Estimates, from a fitted model

# ML-estimated refractive index; ML-estimated band gap [electron-volts]; ML-estimated enthalpy of formation from the elements [eV/atom]; ML-estimated highest zone-center phonon frequency [cm-1]; ML-estimated bulk modulus [GPa]
Na₂Cu₂(SeO₄)₃ 1.72 2.82 -1.1 950 38
Rb₂PtBr₆ 2.06 1.81 -1.2 240 14
ordered CsPbI₀.₅Cl₃.₅ 1.88 2.81 -1.4 270 14
Zn₃CdSiAs₄ 3.55 1.24 -0.26 380 68
MgGeP₂ 2.95 2.08 -0.41 400 71
ScAsH₄O₆ 1.63 5.53 -1.8 2500 49
Mg₀.₀₅₆Hf₀.₀₅₆B₀.₂₂₂Ga₀.₆₆₆N 2.27 3.77 -0.8 1000 200
Cs2MgH8S2O12 1.50 6.99 -1.6 2900 24